Surrogate-model predictions

compound  case  method  E_bind (positive = bound) for (Zr_{Hf}–K_{i}) (q = -1) formed from Zr_{Hf} (q = 0) + K_{i} (q = -1) [eV]
baddeleyite-type HfO2  Zr_{Hf}–K_{i}  surrogate HSE06  0.38